Estimates, from a fitted model

For each compound: ML-estimated Poisson's ratio σ; ML-estimated highest Raman-active frequency [cm-1]; ML-estimated incompressibility [GPa]
Mn3CuTe4 0.35, 200, 39.9
Ni4Sb9.58Sn2.42 0.28, 220, 81
LiSe 0.26, 360, 27.5
MnMo2Zn 0.28, 290, 179
HoZn5 0.24, 240, 83
Ti3Si0.17Ge0.83C2 0.20, 680, 183
Gd6GaSiC4 0.25, 540, 89
Pt2As0.75Y0.25 (space group #189) 0.38, 240, 190
TlI2.96Br0.04 0.30, 160, 11.2